Crystal & Functional & Remark & Hole barrier from the first layer into the second [eV] \\
\hline
β-In0.25Ga1.75O3/β-Al1.5In0.5O3 on β-Al1.5In0.25Ga0.25O3(−201) & an ML model of a dielectric-dependent hybrid+SOC & this method failed a lab check & 0.19 \\
BaSn0.25Ti0.75O3/LaAl0.25Sc0.75O3 on BaIrO3(001) & an ML model of a dielectric-dependent hybrid+SOC & this method failed a lab check & -0.04 \\
CaZrO$_{3}$/PbTiO$_{3}$ heterojunction on a (001) NaTaO$_{3}$ substrate & an ML model of a dielectric-dependent hybrid+SOC & this method failed a lab check & -1.59 \\
SrHfO$_{3}$/PbHfO$_{3}$ heterojunction on a (001) LaScO$_{3}$ substrate & an ML model of a dielectric-dependent hybrid+SOC & this method failed a lab check & -1.26 \\
NaTaO3/K0.5Ag0.5TaO3 on SrTiO3(001) & an ML model of a dielectric-dependent hybrid+SOC & this method failed a lab check & -0.60 \\
PbZr$_{x}$Ti$_{1-x}$O$_{3}$ (x = 0.75)/Ba$_{x}$Sr$_{1-x}$HfO$_{3}$ (x = 0.5) heterojunction on a (001) LaScO$_{3}$ substrate & an ML model of a dielectric-dependent hybrid+SOC & this method failed a lab check & 1.31 \\
β-(In$_{x}$Ga$_{1-x}$)$_{2}$O$_{3}$ (x = 0.125)/β-AlIn$_{x}$Ga$_{1-x}$O$_{3}$ (x = 0.25) heterojunction on a (010) β-Al$_{1.25}$Ga$_{0.75}$O$_{3}$ substrate & an ML model of a dielectric-dependent hybrid+SOC & this method failed a lab check & 0.08 \\
β-Y0.5Lu0.5GaO3/β-Al0.25Ga1.75O3 on β-AlGaO3(010) & an ML model of a dielectric-dependent hybrid+SOC & this method failed a lab check & 0.28 \\